Surrogate-model predictions for real and hypothetical materials:

Zn9Ge2Al (P4/mmm) / ML-r2SCAN / density of states at the Fermi level: 0.274 per eV per atom
Mn3MgPt2O9 (P63/mmc) / ML-r2SCAN / density of states at the Fermi level: 0.165 per eV per atom
BaSrCaIn7Sn5 (P-42m) / ML-r2SCAN / density of states at the Fermi level: 0.417 per eV per atom
calcium yttrium germanide Ca2Y3Ge3 (P6_3/mcm) / ML-r2SCAN / density of states at the Fermi level: 0.151 per eV per atom
FeSi3NiRh (P2_1/m) / ML-r2SCAN / density of states at the Fermi level: 0.252 per eV per atom
Gd3Ta6Fe2Ni6Rh9 (P4/mmm) / ML-r2SCAN / density of states at the Fermi level: 0.501 per eV per atom
Y-Mg-In compound YMg11In (C2/m) / ML-r2SCAN / density of states at the Fermi level: 0.348 per eV per atom
Sc4NiIr2 (R-3m) / ML-r2SCAN / density of states at the Fermi level: 0.503 per eV per atom